Estimates for ideal, clean interfaces

Q: What does ML-r²SCAN+rVV10 give for the Pd(111)/SiTe₂(0001) interface?
A: The W_sep is 2.23 J/m².

Task: estimate the ML-r²SCAN+rVV10 result for the LuMg(111)/cubic La(100) interface.
Answer: W_sep 1.84 J/m²

Task: estimate the ML-r²SCAN+rVV10 result for the ScNi₂(110)/Na₂Se(110) interface (remark: this method failed a lab check: work of separation).
Answer: W_sep 1.36 J/m²

Task: estimate the ML-r²SCAN+rVV10 result for the TeO₂(100)/ZnWO₄(010) interface.
Answer: W_sep 0.41 J/m²

Task: estimate the ML-r²SCAN+rVV10 result for the W₅Si₃(110)/Cu₃NbSe₄(110) interface (remark: this method failed a lab check: work of separation).
Answer: W_sep 1.9 J/m²

Q: What does ML-r²SCAN+rVV10 give for the Pd₄S(110)/NiSi₂(110) interface?
A: The W_sep is 3.38 J/m².

Task: estimate the ML-r²SCAN+rVV10 result for the molybdenum disilicide-type WSi₂(101)–Sr(111) interface (remark: this method has passed no lab check, and failed one on pairs that react).
Answer: W_sep 2.23 J/m²

Task: estimate the ML-r²SCAN+rVV10 result for P-3m1 PtS2(0001) on P63/mmc SrIn2P2(0001).
Answer: W_sep 0.93 J/m²

Task: estimate the ML-r²SCAN+rVV10 result for P6/mmm TiB2(10-11) on P6/mmm NbB2(10-11).
Answer: W_sep 5.67 J/m²

Q: What does ML-r²SCAN+rVV10 give for the Ac(111)/Ir₂Si(001) interface?
A: The W_sep is 3.57 J/m².

Q: What does ML-r²SCAN+rVV10 give for the Pt₂Si(100)/CaNb₂O₄(100) interface (remark: this method failed a lab check: work of separation)?
A: The W_sep is 1.88 J/m².

Q: What does ML-r²SCAN+rVV10 give for the Al(110)/MnBi(101̄0) interface?
A: The W_sep is 1.13 J/m².

Task: estimate the ML-r²SCAN+rVV10 result for P63/mmc Ti2AlC(0001) on I4/mmm Ba2ZnN2(001) (remark: this method failed a lab check: work of separation).
Answer: W_sep 1.06 J/m²

Q: What does ML-r²SCAN+rVV10 give for Fm-3m CoSi2(111) on C2/c Nb2O5(100) (remark: this method failed a lab check: work of separation)?
A: The W_sep is 1.01 J/m².

Q: What does ML-r²SCAN+rVV10 give for the Tl₂PtCl₆(111)/Na₂S(111) interface?
A: The W_sep is 0.39 J/m².

Task: estimate the ML-r²SCAN+rVV10 result for the OsAl₂(001)/BPO₄(100) interface.
Answer: W_sep 0.97 J/m²